{"compound": "FFeO4Te", "space_group": "C2/c, No. 15", "method": "ML-r2SCAN+U", "F_vib(50 K) [meV per atom]": 67.4}
{"compound": "AlP2Sc", "space_group": "Pmc2_1, No. 26", "system": "antisite phosphorus on the aluminum sublattice", "method": "ML-r2SCAN with HSE06 band edges", "remark": "further charges may be stable", "E_CBM - E(0/-) [eV]": 0.21}
{"compound": "As12B6P2PdSm3", "space_group": "P6_3/mmc, No. 194", "method": "ML-DFT-r2SCAN", "small-sphere absorption in water over the 400–700 nm range [μm²/μm³]": 9.7}
{"compound": "F11Fe3O", "space_group": "Pc, No. 7", "method": "ML-r2SCAN+U+rVV10", "linear pressure coefficient of Eg [meV/GPa]": -3}
{"compound": "P4Si6Y", "space_group": "P-6, No. 174", "method": "ML-DFT-r2SCAN", "absorptive part of the interband relative permittivity at 0.5 eV": 4.6}
{"compound": "C2Ge2Ti5", "space_group": "Cmce, No. 64", "method": "ML-DFT-r2SCAN", "reflectivity at 450 nm [%]": 46.2}
{"compound": "Al2As2NaO9Rb", "space_group": "Pnma, No. 62", "method": "ML-r2SCAN + SOC", "energy separation of the spin-split valence bands [meV]": 0.00}
{"compound": "Ag4B7Pt2W", "space_group": "R-3, No. 148", "method": "ML-DFT-r2SCAN", "product of resistivity and mean free path [×10⁻¹⁶ Ω m²]": 29.1}
{"compound": "Si0.09375Ge0.90625/AlAs on a (001) In0.75Al0.25As substrate", "method": "ML-HSE06 + SOC", "predicted energy gap of Si0.09375Ge0.90625 [eV]": 0.230}
{"compound": "P-3m1 PtSe2(0001) on P63/mmc Ta2AlC(0001)", "method": "ML-r2SCAN+rVV10", "minimum atom–atom distance between film and substrate [angstrom]": 2.50}
{"compound": "Rh2Sc4Zn", "space_group": "R-3m, No. 166", "method": "ML-DFT-r2SCAN", "product of bulk resistivity and mean free path (ρ0λ) along the optimal axis [×10⁻¹⁶ Ω m²]": 13.8}
{"compound": "CaMg2Pt2Sn2", "space_group": "R-3m", "method": "ML-DFT-r2SCAN", "solar absorptance at zero transmittance [%]": 39.2}